Approximate values from a learned model (not first-principles results)

ML-r2SCAN meta-GGA predicts that C₁₃H₇CdNO₅ (space group P-1, #2) has an elastic constant (C44) of 11.3 GPa. ML-r2SCAN meta-GGA predicts that Mg₄P₆ON₁₂ (space group I-43m, #217) (T = 300 K) has a median speed (heat carriers) of 5.03 km/s.